Estimates from a network trained on simulations for known or invented materials:

- Y7Sc7AlCu (space group P-3m1): ML-DFT (r2SCAN) bulk modulus 50 GPa
- ZnAu6In (space group Amm2): ML-DFT (r2SCAN) bulk modulus 132 GPa
- AgMnBrCl6 (space group C2): ML-r2SCAN+U+rVV10 bulk modulus 18 GPa
- BaNi2P8 (space group Imm2): ML-DFT (PBEsol) bulk modulus 76 GPa
- AlGaGe2Ir2 (space group P21/m): ML-DFT (r2SCAN) bulk modulus 155 GPa
- FrFeW2O8 (space group P-1): ML-DFT (r2SCAN) bulk modulus 32 GPa
- Ir3ZnGa4 (space group P4/mmm): ML-DFT (r2SCAN) bulk modulus 189 GPa
- Sc21Si8C12Sb7 (space group Fm-3m): ML-DFT (r2SCAN) bulk modulus 111 GPa
- RhPt9Sn2 (space group P4/mmm): ML-DFT (r2SCAN) bulk modulus 233 GPa
- Cd3Y2Ge3O12 (space group Ia-3d): ML-r2SCAN+rVV10 bulk modulus 136 GPa
- Ba5In6Ru4Pt10 (space group P2/m): ML-DFT (r2SCAN) bulk modulus 97 GPa
- Sr2CdTeO6 (space group Fm-3m): ML-DFT (r2SCAN) bulk modulus 132 GPa
- ordered CuSe0.5S0.5 (space group P-4m2): ML-DFT (r2SCAN) bulk modulus 85 GPa
- Hf4V2GaCo5B8 (space group R3m): ML-DFT (r2SCAN) bulk modulus 223 GPa
- Ag2MgGeTe4 (space group I-42m): ML-r2SCAN+rVV10 bulk modulus 45 GPa
- BiCu2O4 (space group I4_1/a): ML-DFT (PBEsol) bulk modulus 153 GPa